entry: Pt₀.₈₉Ir₀.₁₁ | ML-estimated bulk modulus | 264 GPa